rhombohedral SrCuAl<sub>4</sub>Sn<sub>2</sub> [R-3m, rhombohedral] by ML-DFT-r2SCAN => wavelength at the reflectance minimum 599 nm
La7H6CN8 [R3] by ML-DFT-r2SCAN => A<sub>U</sub> 0.282
monoclinic NbTi<sub>5</sub>N<sub>5</sub> [C2/m, monoclinic] by ML-DFT-r2SCAN => imaginary part of the interband dielectric function at 0.75 eV 55
monoclinic FZrS<sub>6</sub> [Pm, monoclinic] by ML-DD-r2SCANH with spin-orbit coupling => minimum direct energy gap less the fundamental gap with the dielectric-dependent hybrid DD-r²SCANH 0.044 eV